Estimates for ideal, clean interfaces

Al(110) [Fm-3m] on PbI2(0001) [P63mc] [4H polytype] / ML-estimated r²SCAN+rVV10 (remark: this method failed a lab check: work of separation) / work of separation W_sep: 0.29 J/m²
Pd(110) [Fm-3m] on PdF4(110) [Fdd2] / ML-estimated r²SCAN+rVV10 (remark: this method failed a lab check: work of separation) / work of separation W_sep: 2.14 J/m²
NbN(10-12) [P-6m2] on SrAgP(10-12) [P63/mmc] / ML-estimated r²SCAN+rVV10 (remark: this method failed a lab check: work of separation) / work of separation W_sep: 2.69 J/m²
Ag3Sn(001) [Pmmn] on LiGa(111) [Fd-3m] / ML-estimated r²SCAN+rVV10 / work of separation W_sep: 1.21 J/m²
TiC(100) [Fm-3m] on TiSe2(0001) [P-3m1] / ML-estimated r²SCAN+rVV10 / work of separation W_sep: 0.68 J/m²
WSi2(001) [I4/mmm] on B6As(10-11) [R-3m] / ML-estimated r²SCAN+rVV10 (remark: this method failed a lab check: work of separation) / work of separation W_sep: 3.11 J/m²
VIr3(100) [Pm-3m] on Rb2PtS2(001) [Immm] / ML-estimated r²SCAN+rVV10 (remark: this method failed a lab check: work of separation) / work of separation W_sep: 0.64 J/m²
NiAl(110) [Pm-3m] on CoB(110) [Pnma] / ML-estimated r²SCAN+rVV10 / work of separation W_sep: 4.22 J/m²
Hf(0001) [P63/mmc] on Lu(0001) [P63/mmc] / ML-estimated r²SCAN+rVV10 / work of separation W_sep: 3.29 J/m²
Ba4Sb2O(001) [I4/mmm] on 4H SiC(11-20) / ML-estimated r²SCAN+rVV10 / work of separation W_sep: 1.2 J/m²
P4/mmm FePt(001) on C2221 Y3TaO7(010) / ML-estimated r²SCAN+rVV10 (remark: this method failed a lab check: work of separation) / work of separation W_sep: 1 J/m²
CoAl(110) on NiSi2(111) (fluorite structure) / ML-estimated r²SCAN+rVV10 (remark: this method has passed no lab check, and failed one on pairs that react) / work of separation W_sep: 3.11 J/m²